Estimates, from a fitted model

Columns: ML-estimated band gap [eV]; ML-estimated energy of formation [eV/atom]; ML-estimated melting point [kelvin]; ML-estimated Debye temperature [kelvin]; ML-estimated thermal conductivity k [W/(cm K)]
GaLuS3 | 2.96 -1.6 1454 260 0.0231
SrZn2Sb1.2P0.8 | 0.38 -0.65 1298 250 0.0211
SnLi2MgS4 | 3.22 -1.2 1214 320 0.0438
SrIr4Sn2Si4 | 0.39 -0.65 1769 320 0.0477
HgCs2S2 | 3.31 -1.0 894 120 0.0063
Zn0.6Cd0.4Se | 2.18 -0.80 1471 230 0.0310
SnLaRbS4 | 2.81 -1.5 1227 190 0.0093
Ga7AlP7.75Sb0.25 | 2.17 -0.52 1569 430 0.190
CsAs2H3Cl3 | 3.78 -0.70 349 150 0.0086
EuTlBr3 | 2.48 -1.8 839 130 0.0059
Ca0.18Sr2.82SiO | 0.86 -1.5 1643 320 0.0089
InCsI3 | 1.85 -1.1 688 100 0.00355
CdCs3O7PTi | 3.86 -2.5 1316 270 0.0083
BaZrS0.5Se2.5 | 1.33 -1.9 1677 230 0.0092
AlRbSe2 | 3.53 -1.4 1130 160 0.0119
Li2SnPbS4 | 1.97 -0.9 1119 240 0.0127